crystal & symmetry & method & result \\
\hline
Tb₃Pd₇In₄ & C2/m, #12 & ML-r2SCAN & plasma frequency 3.35 eV \\
YMgPt₄ & C2/m, #12 & ML-r2SCAN & plasma frequency 4.22 eV \\
La₄AgIn₃ & P4/mmm, #123 & ML-r2SCAN & plasma frequency 2.92 eV \\
ordered Hf₂Te₁.₅S₀.₅Mo & I4̄2m, #121 & ML-r2SCAN & plasma frequency 2.44 eV \\
Hf₂NiGa₂ & Cmmm, #65 & ML-r2SCAN & plasma frequency 4.11 eV \\
Ba₃Au₂B₂ & P2₁/m, #11 & ML-r2SCAN+rVV10, from the Fermi surface & mean plasma frequency 2.26 eV \\
Ni4Pd3PtO14 & P31m & ML-r2SCAN+U & plasma frequency 1.10 eV \\
Sc₃IrO & Cmcm, #63 & ML-r2SCAN+U & plasma frequency 2.39 eV \\